Surrogate-model predictions

## α-Ge, substitutional Pt next to substitutional vanadium
estimated HSE06 results
remark: shallow levels aren't counted
donor level (+1/0) above E_v: 0.19 eV

## HfO2 (Pca21), Te_O substitution next to a H_i interstitial
surrogate HSE06 results
binding energy (positive if they attract) (between neutral defects): 0.41 eV